Rough figures, taken from calculations and perturbed at random

## baddeleyite-type hafnium oxide, interstitial H atom neighboring a Ti atom occupying a Hf lattice site
approximate hybrid DFT (HSE06) results
E_b for Ti(Hf)²⁻ + Hᵢ⁻ -> (Ti(Hf)–Hᵢ)³⁻ (isolated defects minus complex): -0.59 eV